Calculated results with some random noise added

{"compound": "α-Al2O3", "space_group": "R-3c", "system": "N at an O site next to Si on the Al site", "method": "approximate HSE06", "pair binding energy at total charge +3 [eV]": -0.5}
{"compound": "HfSiO4", "space_group": "I41/amd", "system": "vacancy-mediated C diffusion, zircon-type, on O's site, paired with a vacancy of O, charge 0", "method": "approximate r2SCAN", "remark": "In r2SCAN a form with the empty site further from the guest, or the host further rearranged, lies up to 0.8 eV below the lowest compact form", "migration barrier (along [1 0 0]) [eV]": 2.06}
{"compound": "ZrSiO4", "space_group": "I41/amd", "system": "substitutional P on the Si site directly beside N on the O sublattice", "method": "approximate HSE06", "reaction energy gain for N_O(0) + P_Si(+1) → N_O–P_Si(+1) [eV]": 0.1}
{"compound": "AlN", "space_group": "P63mc", "system": "Ti interstitial in the +2 charge state, wurtzite, unpaired electrons: 2", "method": "approximate r2SCAN", "remark": "r2SCAN's barrier changed by +0.32 eV from the smaller supercell to the larger, so it may not be converged in the cell's size; The lowest form's or the saddle's largest moves, in the smaller cell and then in HSE06, add up to over 0.8 Å, so HSE06's value is less sure", "hopping barrier for long-range diffusion (within the (0 0 1) plane) [eV]": 2.08}
{"compound": "monoclinic HfO2", "space_group": "P21/c", "system": "S_O substitutional defect and the Y-on-Hf substitution on neighbouring sites", "method": "approximate HSE06", "remark": "the host may rearrange around S_O–Y_Hf(+5); S_O–Y_Hf(+5) may not be converged; the host may rearrange around S_O(+6); S_O(+6) may not be converged; a level of S_O–Y_Hf may be missing", "energy lowering upon pairing, S_O(+6) + Y_Hf(-1) → S_O–Y_Hf(+5) [eV]": 1.95}
{"compound": "Hf0.5Zr0.5O2 in hafnia's polar orthorhombic form, with Hf and Zr in alternate (001) planes", "system": "Sr occupying one Hf site as a nearest neighbour of a single Ti atom replacing Hf", "method": "approximate HSE06", "remark": "the host may rearrange around Sr_Hf–Ti_Hf(+1); a lower state of Sr_Hf–Ti_Hf(+1) may be missing; the host may rearrange around Sr_Hf(+1)", "binding energy (positive if they attract) (Sr_Hf(+1) + Ti_Hf(0) → Sr_Hf–Ti_Hf(+1)) [eV]": 0.54}
{"compound": "InGaZnO4", "space_group": "P2/m", "system": "N on O's site next to N on O's site, an ordered alloy", "method": "approximate HSE06", "thermodynamic charge transition level (+1/-1) from the valence band [eV]": 2.13}
{"compound": "anatase TiO2", "system": "Mg_Ti-Y_Ti complex", "method": "approximate HSE06", "binding energy for E_F pinned at the conduction band's bottom [eV]": -0.24}